# Properties predicted by machine learning for materials that may not exist (not calculations)

ML-r2SCAN+rVV10 shifted to the HSE06 gap predicts that CdInTeI (R3m) has a birefringence at long wavelengths of 0.096.